Values estimated by a neural network for possibly hypothetical materials

[ML-GW (G₀W₀@r²SCAN)] CaSb2 (space group P21/c): estimated E_g = 0.76 eV
[ML-HSE06] CaGeSe2 (space group Pm): estimated E_g = 1.12 eV